Surrogate-model predictions

{"compound": "monoclinic HfO2", "system": "first-neighbour pair formed by the Y-on-Hf substitution and the O interstitial", "method": "ML-predicted HSE06", "pair binding energy for a Fermi level at the host's own trapped hole's level [eV]": 0.57}
{"compound": "α-Al2O3", "system": "P_Al-Be_i complex", "method": "surrogate HSE06", "pair binding energy at total charge 0 [eV]": 3.21}
{"compound": "3C-GaP", "system": "Ge_Ga substitutional defect adjacent to the Sc_Ga substitutional defect", "method": "estimated HSE06", "binding energy (positive if they attract) (Fermi level at mid-gap) [eV]": 0.03}
{"compound": "InGaZnO4", "space_group": "P2/m", "system": "germanium on the gallium site paired with phosphorus replacing a gallium atom, an ordered alloy", "method": "surrogate HSE06", "binding energy, neutral complex from neutral partners [eV]": 0.1}
{"compound": "α-quartz SiO2", "space_group": "P3221", "system": "B at a Si site paired with an extra, interstitial N atom", "method": "estimated HSE06", "complex binding energy with E_F at the valence band's top [eV]": 2.4}
{"compound": "bulk 2H-WS2", "system": "Sc substituting for W beside a N atom occupying a S site", "method": "ML-estimated HSE06", "pair binding energy (N_S(-1) + Sc_W(-2) → N_S–Sc_W(-3)) [eV]": -0.83}
{"compound": "β-Ga2O3", "space_group": "C2/m", "system": "single Sr atom replacing Ga and Lu occupying one Ga site on neighbouring sites", "method": "ML-estimated HSE06", "binding energy (positive if they attract) (Lu_Ga(0) + Sr_Ga(-1) → Lu_Ga–Sr_Ga(-1)) [eV]": 0.03}
{"compound": "zincite (ZnO)", "system": "interstitial Li beside F substituting for O", "method": "ML-estimated HSE06", "fixed-charge binding energy (q = +2) [eV]": -0.54}
{"compound": "monoclinic ZrO2", "system": "nearest-neighbour pair of Y substituting for Zr and the Li-on-Zr substitution", "method": "estimated HSE06", "E_B (neutral) [eV]": 1.25}
{"compound": "Hf0.5Zr0.5O2 in hafnia's polar orthorhombic form, with Hf and Zr in alternate (001) planes", "system": "Sb atom occupying a Hf site beside a Mg_Hf substitution", "method": "estimated HSE06", "binding energy (positive if they attract) (Mg_Hf(-2) + Sb_Hf(+1) → Mg_Hf–Sb_Hf(-1)) [eV]": 0.49}
{"compound": "zinc-blende ZnSe", "system": "O occupying one Se site adjacent to the W_Zn substitutional defect", "method": "ML-HSE06", "association energy for O_Se(0) + W_Zn(+1) → O_Se–W_Zn(+1) [eV]": 0.35}
{"compound": "CaF2", "space_group": "Fm-3m", "system": "complex of interstitial K and the Mg-on-Ca substitution at nearest-neighbour separation", "method": "surrogate HSE06", "binding energy of the +2 complex [eV]": 0.09}
{"compound": "bixbyite In2O3", "system": "nearest-neighbor pair of Ta on the In site and P substituting for O", "method": "ML-estimated HSE06", "defect-pair binding energy for P_O(-1) + Ta_In(+2) → P_O–Ta_In(+1) [eV]": 1.11}
{"compound": "B1 MgO", "system": "substitutional Zr on the Mg site immediately neighbouring Nb occupying one Mg site", "method": "surrogate HSE06", "stabilization energy of the pair in Nb_Mg(0) + Zr_Mg(0) + e⁻ → Nb_Mg–Zr_Mg(-1) [eV]": 1.01}
{"compound": "4H-SiC", "system": "extra Li atom between lattice sites as a nearest neighbour of a single C atom replacing Si", "method": "ML-HSE06", "binding energy (positive if they attract) (Fermi level at the valence band's top) [eV]": 0.56}
{"compound": "diamond-cubic Ge", "space_group": "Fd-3m", "system": "Al_Ge-In_Ge pair", "method": "estimated HSE06", "binding energy for Al_Ge(-1) + In_Ge(-1) → Al_Ge–In_Ge(-2) [eV]": -0.64}